Predictions of a model fitted to DFT for known or invented materials (not simulated directly).

Compound & Space group & Theory & Density ρ [g cm⁻³] \\
\hline
Sr6MgZn21Au18 & P21/m & ML-r²SCAN & 10.3 \\
Y2Al4Te6Se3 & P-1 & ML-r²SCAN & 4.40 \\
Mg$_2$Pd$_3$Pt & Cmmm, no. 65 & ML-r²SCAN & 10.2 \\
Mg5O(PO4)3 & P4 & ML-r²SCAN & 2.98 \\